Surrogate-model predictions for real and hypothetical materials (not simulated directly):

[ML-r2SCAN+rVV10] amorphous 81ZrO2·14SiO2·5SrO (remark: a learned potential made the glass): E-modulus = 123 GPa